Estimated by a model fitted to DFT

Calculations on the antimony–beryllium complex (Sb_Si–Be_C) in beta-silicon carbide with surrogate HSE yield an E_bind (Be_C (q = -2) + Sb_Si (q = +1) → (Be_C–Sb_Si) (q = -1), isolated defects minus complex) of 1.71 eV.
Calculations on the vacancy–boron complex (Va_P–B_In) in ZB indium phosphide with surrogate HSE yield an E_bind (Fermi level in the middle of the gap, isolated defects minus complex) of 0.3 eV.
Calculations on the tungsten–carbon complex (W_Hf–C_Hf) in ferroelectric orthorhombic hafnium oxide with surrogate HSE yield an E_bind (C_Hf (q = -2) + W_Hf (q = -1) → (C_Hf–W_Hf) (q = -3), isolated defects minus complex) of 0.75 eV.
Calculations on the hydrogen–gallium complex (H_i–Ga_Sr) in tetragonal strontium titanate with ML-HSE yield an E_bind (neutral pair from neutral constituents, isolated defects minus complex) of 0.77 eV.
Calculations on the silicon–chlorine complex (Si_Zn–Cl_S) in cubic zinc sulfide with ML-predicted HSE yield an E_bind (Cl_S (q = +1) + Si_Zn (q = 0) → (Cl_S–Si_Zn) (q = +1), isolated defects minus complex) of 0.66 eV.
With surrogate HSE, we obtain for the gallium–beryllium complex (Ga_Sc–Be_Sc) in C-type scandium oxide an E_bind (Be_Sc (q = -1) + Ga_Sc (q = -2) → (Be_Sc–Ga_Sc) (q = -3), isolated defects minus complex) of 0.06 eV.
Calculations on the germanium–iron complex (Ge_Mg–Fe_Mg) in B1 magnesium oxide with ML-predicted HSE yield an E_bind (Fe_Mg (q = +1) + Ge_Mg (q = +2) → (Fe_Mg–Ge_Mg) (q = +3), isolated defects minus complex) of -0.7 eV.
With ML-predicted HSE, we obtain for the oxygen–aluminum complex (O_Si–Al_Si) in silicon-I an E_bind (Al_Si (q = -1) + O_Si (q = +1) → (Al_Si–O_Si) (q = 0), isolated defects minus complex) of 1.72 eV.
With ML-estimated HSE, we obtain for the vacancy–titanium complex (Va_Ga–Ti_Ga) in zinc-blende gallium arsenide [F-43m] an E_bind (Fermi level at the conduction band minimum, isolated defects minus complex) of 0.28 eV.
With ML-estimated HSE, we obtain for the beryllium–arsenic complex (Be_Al–As_Al) in wurtzite aluminum nitride [P63mc] an E_bind (As_Al (q = -2) + Be_Al (q = -1) → (As_Al–Be_Al) (q = -3), isolated defects minus complex) of -0.65 eV.
With ML-estimated HSE, we obtain for B on Si's site next to interstitial Cu in α-quartz SiO2 [P3221] an E_bind (Fermi level at the conduction band minimum, isolated defects minus complex) of -0.35 eV.
With surrogate HSE, we obtain for the silicon–beryllium complex (Si_Hf–Be_Zr) in HZO (HfZrO4) [Pc] (ordered mixed crystal) an E_bind (Be_Zr (q = 0) + Si_Hf (q = 0) → (Be_Zr–Si_Hf) (q = 0), isolated defects minus complex) of 1.16 eV.
With estimated HSE, we obtain for the nickel–lanthanum complex (Ni_i–La_Al) in sapphire (alumina) an E_bind (La_Al (q = 0) + Ni_i (q = -1) → (La_Al–Ni_i) (q = -1), isolated defects minus complex) of 0.62 eV.
With surrogate HSE, we obtain for the carbon–carbon complex (C_O–C_O) in wurtzite beryllium oxide an E_bind (C_O (q = -2) + C_O (q = -2) → (C_O–C_O) (q = -4), isolated defects minus complex) of -1.52 eV.
Calculations on the carbon–lithium complex (C_i–Li_Zr) in monoclinic zirconia [P21/c] with ML-HSE yield an E_bind (neutral pair from neutral constituents, isolated defects minus complex) of 7.37 eV.
With ML-HSE, we obtain for the gallium–beryllium complex (Ga_C–Be_C) in carbon (C) [Fd-3m] an E_bind (Be_C (q = 0) + Ga_C (q = 0) → (Be_C–Ga_C) (q = 0), isolated defects minus complex) of 4.57 eV.
With ML-estimated HSE, we obtain for the tellurium–rhenium complex (Te_O–Re_Zn) in IGZO (InGaZnO4) [P2/m] (ordered mixed crystal) an E_bind (Re_Zn (q = +4) + Te_O (q = +2) → (Re_Zn–Te_O) (q = +6), isolated defects minus complex) of -1.61 eV.
With ML-HSE, we obtain for the zinc–arsenic complex (Zn_Ge–As_Ge) in alpha-quartz germanium dioxide [P3121] an E_bind (Fermi level at the conduction band minimum, isolated defects minus complex) of -0.2 eV.
Calculations on the lithium–gallium complex (Li_i–Ga_B) in c-boron nitride with estimated HSE yield an E_bind (neutral pair from neutral constituents, isolated defects minus complex) of 1.31 eV.
Calculations on the lithium–beryllium complex (Li_i–Be_Ga) in CuAu-I ordered InGaAs2 [P-4m2] (ordered mixed crystal) with ML-HSE yield an E_bind (neutral pair from neutral constituents, isolated defects minus complex) of 0.96 eV.
With ML-HSE, we obtain for the vacancy–hafnium complex (Va_Al–Hf_Al) in zinc-blende aluminum arsenide [F-43m] an E_bind (Fermi level at the conduction band minimum, isolated defects minus complex) of 1.2 eV.
Calculations on Ca on Ga's site next to Mn on Ga's site in beta-Ga2O3 [C2/m] with estimated HSE yield an E_bind (Ca_Ga (q = 0) + Mn_Ga (q = +1) → (Ca_Ga–Mn_Ga) (q = +1), isolated defects minus complex) of 0.86 eV.
Calculations on the lithium–vacancy complex (Li_i–Va_N) in sinoite (disilicon dinitride oxide) with estimated HSE yield an E_bind (neutral pair from neutral constituents, isolated defects minus complex) of 4.46 eV.
With estimated HSE, we obtain for Si on Cu's site next to Ta on Cu's site in Cu2O [Pn-3m] an E_bind (Fermi level in the middle of the gap, isolated defects minus complex) of 0.15 eV.
Calculations on the sulfur–magnesium complex (S_O–Mg_Sn) in rutile tin dioxide [P42/mnm] with estimated HSE yield an E_bind (Fermi level at the conduction band minimum, isolated defects minus complex) of 0.45 eV.
Calculations on C on Hf's site next to N on O's site in HfSiO4 [I41/amd] with estimated HSE yield an E_bind (C_Hf (q = 0) + N_O (q = +4) → (C_Hf–N_O) (q = +4), isolated defects minus complex) of 3.86 eV.
With ML-estimated HSE, we obtain for C on La's site next to F on O's site in hexagonal La2O3 [P-3m1] an E_bind (C_La (q = +3) + F_O (q = +1) → (C_La–F_O) (q = +4), isolated defects minus complex) of 0.17 eV.
With ML-HSE, we obtain for the beryllium–vacancy complex (Be_i–Va_P) in zinc-blende gallium phosphide [F-43m] an E_bind (Fermi level in the middle of the gap, isolated defects minus complex) of 2.12 eV.
Calculations on the vacancy–sulfur complex (Va_Ga–S_N) in hexagonal gallium nitride with surrogate HSE yield an E_bind (neutral pair from neutral constituents, isolated defects minus complex) of 4.02 eV.
With ML-estimated HSE, we obtain for Ga on Si's site next to N on Ge's site in zinc-blende SiGe [F-43m] (an ordered alloy) an E_bind (Ga_Si (q = -1) + N_Ge (q = +1) → (Ga_Si–N_Ge) (q = 0), isolated defects minus complex) of 1.04 eV.
Calculations on the oxygen–magnesium complex (O_Y–Mg_Y) in cubic yttrium oxide [Ia-3] with ML-estimated HSE yield an E_bind (Mg_Y (q = -1) + O_Y (q = -4) → (Mg_Y–O_Y) (q = -5), isolated defects minus complex) of -0.52 eV.
Calculations on the gallium–silver complex (Ga_Zn–Ag_Zn) in sphalerite zinc selenide with ML-HSE yield an E_bind (neutral pair from neutral constituents, isolated defects minus complex) of 2.47 eV.